Estimates from a network trained on simulations for materials that may not exist (not calculations):

Task: estimate the ML-r2SCAN meta-GGA result for a (010)-oriented Ag23O12 surface (P222).
Answer: adsorption energy of H2O by r2SCAN -0.74 eV

Task: estimate the ML model of the study of adsorption in HSE06 (starting from r2SCAN's structures) result for the (101) surface of Na2CuSn3 (I-4m2).
Answer: adsorption energy of NH3 by HSE06 -0.54 eV

Task: estimate the ML model of the study of adsorption in HSE06 (starting from r2SCAN's structures) result for the (0001) surface of CuSiSbSe (R3m).
Answer: adsorption energy of CH3 by HSE06 1.11 eV

Q: What does ML-RPBE give for the (100) surface of IrV5Te12 (Cm)?
A: The adsorption energy of O by RPBE is 1.27 eV.

Q: What does ML-RPBE give for a (21-1)-oriented HfPO4 surface (P2_1/c)?
A: The adsorption energy of O by RPBE is 0.84 eV.

Q: What does ML-RPBE give for a (211)-oriented Mg6Co16As7 surface (Fm-3m)?
A: The adsorption energy of H by RPBE is -0.70 eV.

Q: What does an ML model of the study of adsorption in HSE06 (starting from r2SCAN's structures) give for a (100)-oriented HfTa5C4 surface (C2/m)?
A: The adsorption energy of H by HSE06 is -1.32 eV.

Task: estimate the ML-r2SCAN meta-GGA result for a (120)-oriented NiRh2Hg surface (Pmmn).
Answer: adsorption energy of OH by r2SCAN -0.02 eV

Task: estimate the ML-RPBE result for a (111)-oriented BaTaTi4Co surface (Fd-3m).
Answer: adsorption energy of H by RPBE -0.81 eV

Task: estimate the ML model of the study of adsorption in HSE06+D4 (starting from r2SCAN's structures) result for the (221) surface of MgSiO3 (Pm-3m).
Answer: adsorption energy of H by HSE06+D4 0.83 eV

Task: estimate the ML-r2SCAN meta-GGA result for the (0001) surface of La3CoSi5 (R32).
Answer: adsorption energy of OOH by r2SCAN 1.80 eV

Task: estimate the ML-RPBE result for a (0001)-oriented Ca2MnIr3 surface (R-3m).
Answer: adsorption energy of C by RPBE 1.22 eV